Machine-learning estimates for real and hypothetical materials (not calculations).

BaLa7Ga7Ru16Rh (P-1) by ML-r2SCAN => rigidity modulus 35.5 GPa
Y4TaCuRu6 (P4/mmm) by ML-r2SCAN => estimated bandgap 0.00 eV
InGaAs (In content 87.5%)/In0.25Ga0.75As0.5625Sb0.4375 heterostructure, pseudomorphic on GaSb(001) by ML-HSE06 + SOC (remark: this method failed a lab check) => barrier height for holes going from In0.875Ga0.125As to In0.25Ga0.75As0.5625Sb0.4375 -0.35 eV
Mg4Zn3Sb2O12 (C2/c) by ML-r2SCAN => κL (avg., isotopically pure, 300 K, r2SCAN-BTE) 10.6 W/mK
VReCu4 (C2/m) by ML-r2SCAN => rigidity modulus 75 GPa
a-In17.8Sn11.6Si6.9O63.7 by ML-r2SCAN (remark: a learned potential made the glass) => εs 13.2
Pd4AsTe3 (R-3m) by ML-r2SCAN+rVV10 => B0 79 GPa
Ti6GaSb (100) (Pm-3) by ML-r2SCAN => fluorine adsorption energy calculated with the r²SCAN functional -2.93 eV
CeTh3S8 (I4/mmm) by ML-DD-RSH-CAM with spin-orbit coupling => estimated bandgap 1.76 eV
Y2PtGa2 (10-13) (P6_3/mmc) by ML-r2SCAN => surface formation energy 1.27 J/m²
Pd7InSb2P2 (I4/mmm) by ML-r2SCAN+rVV10 => rigidity modulus 43.6 GPa
In(101) on V-terminated A15-type V3Si(111) by ML-r2SCAN+rVV10 (remark: this method failed a lab check) => interfacial work of separation 2.57 J/m²
Ca3SnSe4 (Pm-3m), migration of the Se vacancy, ion charge: -2, path: the easiest by ML-r2SCAN+rVV10 on a learned potential's paths => migration barrier 1.56 eV
Pd3Sn5 (10-14) (R-3m) by ML-r2SCAN => work function Φ 4.38 eV
Au(001) on Ti-ended CaTiO3(010) (orthorhombic perovskite structure) by ML-r2SCAN+rVV10 with HSE06 band edges => n-SBH 0.86 eV
Cu(BiCl4)Cl (P4/n) by ML-HSE06 => estimated bandgap 2.59 eV
Ir(001) on zircon-type HfSiO4(100) by ML-r2SCAN+rVV10 with HSE06 band edges => n-SBH 3.27 eV
Sc(0001) on In2O3(110) (bixbyite type) by ML-r2SCAN+rVV10 with HSE06 band edges => n-SBH -0.58 eV
Cr2MoF8 (C2/m) by ML-r2SCAN+U => B0 86 GPa
LiSbO3 (11-20) (R3c) by an ML model of the study of adsorption in HSE06+D4 (starting from r2SCAN's structures) => energy of adsorption of H2O from the D4-corrected HSE06 hybrid functional -1.40 eV
amorphous Lu53Si30Nb17 oxide by ML-r2SCAN (remark: a learned potential made the glass) => εs 12.4
Tb2SiO (P2) by ML-r2SCAN (remark: 4f levels left out) => estimated bandgap 0.00 eV
orthorhombic PbZrO3(001) on a cubic GaN(111)A substrate by ML-r2SCAN+rVV10 with HSE06 band edges => barrier height for holes going from PbZrO3 to GaN -0.31 eV
InAl3P4 (P-43m) by ML-r2SCAN => CBM effective mass 0.41 m_e